Estimates, from a fitted model

Columns: ML-estimated Debye temperature [K]; ML-estimated heat of formation [eV/atom]; ML-estimated average atomic volume [Å³]; ML-estimated room-temperature thermal conductivity [W/(m K)]; ML-estimated shear modulus μ [GPa]
Dy<sub>6</sub>CrSe<sub>2</sub> 220 -0.87 25.3 1.44 33.8
In<sub>12</sub>LaRu<sub>4</sub> 250 -0.26 21.7 5.5 48.0
MgGeRh 330 -0.59 16.10 22.1 50
TaH<sub>8</sub>C<sub>6</sub>NCl<sub>3</sub>O<sub>2</sub> 210 -0.49 12.86 1.67 6.1
Sr<sub>3</sub>Hf<sub>2</sub>Te<sub>6</sub> 180 -1.47 32.1 0.76 22.0
KSrBi 170 -0.81 40.6 1.31 12.8
Zr<sub>0.46</sub>Ta<sub>0.54</sub> 170 -0.03 20.5 14.0 28.0
Sr<sub>2</sub>Ca<sub>7</sub>Ag<sub>3</sub>Sb<sub>7</sub> 240 -0.98 29.3 1.41 28.4
Li2MgSb2O7 530 -2.11 10.60 5.1 70
PtPb2 150 -0.24 23.8 23.9 22.1
Mo<sub>3</sub>As<sub>7</sub> 410 -0.27 17.06 7.9 90
Y<sub>2</sub>Sn 280 -0.73 28.2 3.77 40.0
HfBe<sub>2</sub> 430 -0.27 12.83 39.2 97
CaZn<sub>13</sub> (space group Fm-3c) 360 -0.17 16.06 41.0 48.6
Pd<sub>2</sub>Sn 210 -0.60 16.38 27.3 32.0
AgCaCr<sub>3</sub>Sb<sub>10</sub>Yb<sub>3</sub> 210 -0.55 24.9 1.27 31.0
Li<sub>2</sub>La<sub>2</sub>CdGa<sub>2</sub>Se<sub>8</sub> 230 -1.39 24.5 0.92 23.0
Sr<sub>0.89</sub>Ir<sub>4</sub>Nb<sub>11.64</sub>Hf<sub>0.36</sub> 310 -0.29 17.82 13.1 74
Nd<sub>2</sub>CeO<sub>2</sub> 240 -2.49 21.7 6.8 33.7
Zr<sub>0.75</sub>Mg<sub>0.25</sub> 320 -0.06 22.7 13.9 43.6
LaSiPd 240 -0.96 21.8 5.9 32.4
Sr3CaZr4O12 550 -3.67 13.55 2.79 92
Se<sub>7</sub>Hf<sub>3</sub> 190 -1.42 24.8 4.72 23.3
Na<sub>2</sub>Pt<sub>3</sub>Te (space group P4<sub>3</sub>32) 200 -0.48 19.38 18.3 30.1